Surrogate-model predictions

Task: estimate the ML-estimated hybrid DFT (HSE06) result for the Zr<sub>Cu</sub>–S<sub>O</sub> complex in cuprite Cu<sub>2</sub>O.
Answer: binding energy E<sub>b</sub> (> 0 is attractive) for S<sub>O</sub><sup>0</sup> + Zr<sub>Cu</sub><sup>0</sup> ⇌ (S<sub>O</sub>-Zr<sub>Cu</sub>)<sup>0</sup> 0.11 eV

Q: What does ML-hybrid DFT (HSE06) give for the Hf<sub>Ga</sub>–As<sub>N</sub> complex in wurtzite GaN?
A: The binding energy E<sub>b</sub> (> 0 is attractive) for As<sub>N</sub><sup>+</sup> + Hf<sub>Ga</sub><sup>+</sup> ⇌ (As<sub>N</sub>-Hf<sub>Ga</sub>)<sup>2+</sup> is -0.53 eV.

Q: What does ML-estimated hybrid DFT (HSE06) give for As on Al's site next to In on Al's site in zinc-blende AlAs (F-43m)?
A: The binding energy E<sub>b</sub> (> 0 is attractive) for neutral pair from neutral constituents is 0.1 eV.

Task: estimate the surrogate hybrid DFT (HSE06) result for the Ga<sub>Ge</sub>–As<sub>Ge</sub> complex in tetragonal GeO<sub>2</sub>.
Answer: binding energy E<sub>b</sub> (> 0 is attractive) for As<sub>Ge</sub><sup>+</sup> + Ga<sub>Ge</sub><sup>-</sup> ⇌ (As<sub>Ge</sub>-Ga<sub>Ge</sub>)<sup>0</sup> 0.46 eV

Task: estimate the ML-hybrid DFT (HSE06) result for the Cu<sub>i</sub>–Sr<sub>Si</sub> complex in alpha-quartz SiO<sub>2</sub>.
Answer: binding energy E<sub>b</sub> (> 0 is attractive) for Sr<sub>Si</sub><sup>-</sup> + Cu<sub>i</sub><sup>+</sup> ⇌ (Sr<sub>Si</sub>-Cu<sub>i</sub>)<sup>0</sup> 2.72 eV

Q: What does ML-hybrid DFT (HSE06) give for the Co<sub>i</sub>–Na<sub>Hf</sub> complex in hafnium oxide HfO<sub>2</sub> (Pca2<sub>1</sub>)?
A: The binding energy E<sub>b</sub> (> 0 is attractive) for Na<sub>Hf</sub><sup>3-</sup> + Co<sub>i</sub><sup>+</sup> ⇌ (Na<sub>Hf</sub>-Co<sub>i</sub>)<sup>2-</sup> is 1.24 eV.

Task: estimate the ML-hybrid DFT (HSE06) result for the Zn<sub>Sn</sub>–Y<sub>Sn</sub> complex in rutile SnO<sub>2</sub>.
Answer: binding energy E<sub>b</sub> (> 0 is attractive) for E<sub>F</sub> at the CBM -0.63 eV

Task: estimate the estimated hybrid DFT (HSE06) result for the N<sub>i</sub>–As<sub>Ge</sub> complex in diamond-cubic Ge.
Answer: binding energy E<sub>b</sub> (> 0 is attractive) for As<sub>Ge</sub><sup>+</sup> + N<sub>i</sub><sup>0</sup> ⇌ (As<sub>Ge</sub>-N<sub>i</sub>)<sup>+</sup> 0.23 eV

Q: What does ML-predicted hybrid DFT (HSE06) give for the Nb<sub>Mo</sub>–Nb<sub>Mo</sub> complex in 2H-MoS<sub>2</sub> (P6<sub>3</sub>/mmc)?
A: The binding energy E<sub>b</sub> (> 0 is attractive) for Nb<sub>Mo</sub><sup>-</sup> + Nb<sub>Mo</sub><sup>-</sup> ⇌ (Nb<sub>Mo</sub>-Nb<sub>Mo</sub>)<sup>2-</sup> is -0.53 eV.

Q: What does ML-predicted hybrid DFT (HSE06) give for the Te<sub>P</sub>–Se<sub>P</sub> complex in zinc-blende InP (F-43m)?
A: The binding energy E<sub>b</sub> (> 0 is attractive) for Se<sub>P</sub><sup>+</sup> + Te<sub>P</sub><sup>+</sup> ⇌ (Se<sub>P</sub>-Te<sub>P</sub>)<sup>2+</sup> is -0.32 eV.

Q: What does ML-predicted hybrid DFT (HSE06) give for Be on Al's site next to Ca on Al's site in alpha-Al2O3 (R-3c)?
A: The binding energy E<sub>b</sub> (> 0 is attractive) for E<sub>F</sub> at the CBM is -0.29 eV.

Q: What does ML-estimated hybrid DFT (HSE06) give for the Na<sub>i</sub>–Ca<sub>Ti</sub> complex in tetragonal SrTiO<sub>3</sub> (I4/mcm)?
A: The binding energy E<sub>b</sub> (> 0 is attractive) for E<sub>F</sub> at the CBM is 0.07 eV.